Machine-learning estimates

Q: What does ML-r²SCAN+rVV10 give for a BeSe(110) (F4̄3m)/BaTiF₆(011̄2) (R3̄m) junction, coincidence cell 3 (remark: this method failed a lab check)?
A: The work of separation is 0.6 J/m².

Task: estimate the ML-r²SCAN with HSE06 band edges result for Ni2Ga3 on c-BN(110) (remark: this method failed a lab check).
Answer: n-type SBH 2.6 eV

Q: What does ML-r²SCAN+rVV10 give for a CuAl(001) (C2/m)/BaSnO₃(100) (Pm3̄m) junction, coincidence cell 2 (remark: this method failed a lab check)?
A: The work of separation is 2.5 J/m².

Q: What does ML-r²SCAN give for a (011̄2) slab of MoZn₅ in No. 167?
A: The work function φ is 4.4 eV.